Surrogate-model predictions

At the ML-HSE06 level, the (C_i–Li_i) defect complex in fluorite CaF2 (remark: shallow levels aren't counted) shows a transition level above valence band (+3/+2) of 3.4 eV.

According to surrogate HSE06, Li on Ga's site next to Mo on Ga's site in beta-Ga2O3 [C2/m] has a binding energy (positive if they attract) (between neutral defects) of 4.15 eV.

At the ML-estimated r2SCAN level, interstitial cadmium (Cd_i) diffusion in AlAs (aluminum arsenide) (q = +2) shows a migration barrier of 0.65 eV.

At the ML-r2SCAN level, Ru migration by the interstitial mechanism in ZnTe [F-43m] (zinc-blende, charge +2) shows a migration barrier of 1.14 eV.

At the ML-HSE06 level, the (Mn_Zn–V_Zn) defect complex in ZnSe (zinc selenide) shows a binding energy (positive if they attract) (Fermi level at the valence band's top) of 0.26 eV.

According to estimated HSE06, diffusion of the Al_Zr-V_Zr complex in ZrO2 (zirconium oxide) [P2_1/c] (monoclinic, q = -5) has a migration barrier of 2.3 eV.

According to ML-estimated HSE06, interstitial manganese (Mn_i) diffusion in SiC [F-43m] (3C, q = 0) has a migration barrier of 2.39 eV.

According to ML-HSE06, the (Ag_Si–Al_Si) defect complex in β-Si3N4 [P6_3/m] has a binding energy (positive if they attract) (Ag_Si(+1) + Al_Si(0) → Ag_Si–Al_Si(+1)) of 0.37 eV.

At the ML-predicted HSE06 level, the (Ge_Al–Cr_i) defect complex in α-Al2O3 [R-3c] shows a binding energy (positive if they attract) (Ge_Al(+1) + Cr_i(0) → Ge_Al–Cr_i(+1)) of 0.71 eV.

According to ML-estimated HSE06, N on O's site next to Na on Hf's site in HfZrO4 [Pc] (an ordered alloy) has a binding energy (positive if they attract) (N_O(+2) + Na_Hf(-3) → N_O–Na_Hf(-1)) of 1.78 eV.

According to estimated HSE06, the (Y_Si–N_i) defect complex in Si has a binding energy (positive if they attract) (Y_Si(-1) + N_i(0) → Y_Si–N_i(-1)) of 0.88 eV.

At the estimated HSE06 level, F on S's site next to Se on S's site in 2H-WS2 [P63/mmc] shows a binding energy (positive if they attract) (F_S(+1) + Se_S(0) → F_S–Se_S(+1)) of 0.05 eV.